Learned estimates of DFT results for materials that may not exist (not first-principles results):

When a neutral Sc vacancy in ScPO4 in I41/amd (Sc-rich) is calculated with ML-DFT-r2SCAN, the formation enthalpy is 16.3 eV.
We ran ML-HSE06 + SOC on the InAs0.4375P0.5625/Al0.9375Ga0.0625As0.5625Sb0.4375 heterojunction on InP(001) (remark: this method failed a lab check) and found that its conduction band offset ΔEc (positive if lower in the first layer) is 0.8 eV.
We ran ML-DFT-r2SCAN on Ba7Y16CS8O40 in Pmna (at 300 K) and found that its kL (no isotope scattering) is 1.9 W/m-K.
When a neutral vacant tellurium site (Va_Te) in zinc telluride in P63mc (Te-rich growth conditions) is calculated with ML-DFT-r2SCAN, the formation enthalpy is 3.5 eV.
We ran ML-r²SCAN+rVV10 on a neutral Cu vacancy in Sc2ZnCu in C2221 (Cu-rich) and found that its formation enthalpy is 1.1 eV.
When amorphous As19Si20Se61 is calculated with ML-DFT-HSE06 (remark: a learned potential made the glass), the predicted band gap excluding tail states is 2.6 eV.
We ran ML-DFT-r2SCAN on Ba17AlCu2Ni4Sn in Pm and found that its predicted band gap is 0.0 eV.
We ran ML-DFT-HSE06 on a (1 1 0) slab of K2MnSnTe4 in I-42m (from the bulk band edges) and found that its ionization potential is 3.8 eV.
When a substitutional nitrogen impurity at the sulfur site (N_S) in BaAu2SnS4 in C2221 is calculated with ML-r²SCAN with HSE06 band edges (remark: further charges may be stable), the charge-state transition level (0/1-) referenced to the VBM is 0.3 eV.
When AgAl5S8 in F-43m is calculated with ML-DFT-r2SCAN, the electronic dielectric constant is 6.0.
When a (1 0 1) slab of CdMg(NH2)F3 in P21 is calculated with ML-DFT-r2SCAN, the ionization potential is 6.3 eV.
When BaRhIrGa2 in I-4m2 is calculated with ML-DFT-r2SCAN, the predicted band gap is 0.0 eV.
We ran ML-r²SCAN+rVV10 with HSE06 band edges on the CaF2(110) [Fm-3m]/RbDyO2(0001) [R-3m] heterojunction (remark: 4f levels left out) and found that its valence band offset ΔEv (positive if lower in the substrate) is -6.2 eV.
We ran ML-DFT-r2SCAN on Ce7Y2Pt2V2O24 in Immm and found that its predicted band gap is 0.6 eV.
When the Na2PtO2(011) [Immm]/SrMg2Bi2(0001) [P-3m1] heterojunction is calculated with ML-r²SCAN+rVV10 with HSE06 band edges, the valence band offset ΔEv (positive if lower in the substrate) is -2.3 eV.
When the Ge/Hg0.3125Cd0.25Mg0.4375S0.75Se0.25 heterojunction on Ge(110) is calculated with ML-HSE06 + SOC (remark: this method failed a lab check), the conduction band offset ΔEc (positive if lower in the first layer) is -0.4 eV.